Machine-learning estimates for possibly hypothetical materials (not first-principles results):

PtTi8O7 [I-42d], O migration by the interstitial mechanism, path: the easiest
functional: ML-r2SCAN on a learned potential's paths
migration barrier: 1.67 eV